At the ML-r2SCAN with HSE06 band edges level, Nb_Ti in O4Sn2Ti [P4_2/mbc, #135] (remark: further charges may be stable) shows a (1+/0) donor level above the valence band of 1.3 eV.

According to ML-r2SCAN meta-GGA, La4Zr3 [R-3m, #166] has an electrical resistivity at 300 K of 96 μΩ-cm.

At the ML-DD-r2SCANH with spin-orbit coupling level, BeGeLa2O6 [C2, #5] shows an estimated band gap of 6.8 eV.

According to ML-HSE06 hybrid DFT, MgGaAs [R-3m] has an estimated band gap of 0.0 eV.

At the ML-r2SCAN meta-GGA level, La6Sn2TeO12 [P-3] shows an electron band mass of 0.7 m_e.

At the ML-HSE06 hybrid DFT level, C16H12N2NiO5 [P-1, #2] shows an estimated band gap of 3.4 eV.

At the ML-r2SCAN meta-GGA level, a-SiO2 with a WRu overlayer (remark: a learned potential made the glass; this method failed a lab check) shows a WF_eff of 4.2 eV.

According to ML-HSE06 hybrid DFT, CsTeOF5 [P1] has an estimated band gap of 5.0 eV.